Rough figures, taken from calculations and perturbed at random.

Note on the Ni–vacancy pair moving on the Au sublattice in Au (gold) (remark: 2 of the search's elastic bands or relaxations gave no result, which could hide a lower path): activation energy of diffusion with approximate r2SCAN is 1.1 eV.
In the case of the W–vacancy pair moving on the Ti sublattice in hcp titanium, the activation energy of diffusion from approximate r2SCAN is about 2.43 eV.
For the activation energy of diffusion of the Sn–vacancy pair moving on the Mo sublattice in Mo (molybdenum), approximate r2SCAN yields about 4.72 eV.
[approximate r2SCAN] The activation energy of diffusion for the Si–vacancy pair moving on the Pt sublattice in Pt (platinum) (remark: The final single points moved r2SCAN's barrier by -0.10 eV, so it depends on the k-points, or on which electronic state a run finds) is 0.34 eV.
With approximate r2SCAN, the activation energy of diffusion for the Zn–vacancy pair moving on the Pt sublattice in Pt (platinum) is 2.6 eV.
The approximate r2SCAN number for the activation energy of diffusion of the Pt–vacancy pair moving on the Co sublattice in hcp cobalt is about 2.82 eV.
Going by approximate r2SCAN, the activation energy of diffusion for the Al–vacancy pair moving on the Nb sublattice in Nb (niobium) should be about 3.40 eV.
Q: What is the approximate r2SCAN activation energy of diffusion for the Co–vacancy pair moving on the W sublattice in W (tungsten)? A: about 5.62 eV.
For the activation energy of diffusion of the Mg–vacancy pair moving on the Nb sublattice in Nb (niobium), approximate r2SCAN yields 2.86 eV.
What does approximate r2SCAN give for the activation energy of diffusion of the Sn–vacancy pair moving on the W sublattice in W (tungsten)? 4.90 eV.
We consider the Ru–vacancy pair moving on the Nb sublattice in Nb (niobium), for which the approximate r2SCAN activation energy of diffusion is 4.59 eV.
Approximate r2SCAN | the Al–vacancy pair moving on the Cu sublattice in Cu (copper) | activation energy of diffusion | 1.34 eV
Evaluating the activation energy of diffusion for the Ni–vacancy pair moving on the Rh sublattice in Rh (rhodium) with approximate r2SCAN gives 3.09 eV.
We consider Cu migration by the vacancy mechanism in Pt (Fm-3m, fcc, on Pt's site, paired with a vacancy of Pt), for which the approximate r2SCAN activation energy of diffusion is about 2.1 eV.
For reference, the approximate r2SCAN activation energy of diffusion for Nb migration by the vacancy mechanism in Co (P63/mmc, hcp, on Co's site, paired with a vacancy of Co) is about 2.68 eV.
Going by approximate r2SCAN, the activation energy of diffusion for Re migration by the vacancy mechanism in Co (P63/mmc, hcp, on Co's site, paired with a vacancy of Co) should be about 2.91 eV.
Entry for the Ta–vacancy pair moving on the W sublattice in W (tungsten): approximate r2SCAN activation energy of diffusion = 5.44 eV.
For Co migration by the vacancy mechanism in Ti (P63/mmc, hcp, on Ti's site, paired with a vacancy of Ti) (remark: The search reached its limit of time before it had tried every likely hop, so a lower path is likelier than usual), the approximate r2SCAN activation energy of diffusion is about 3.32 eV.
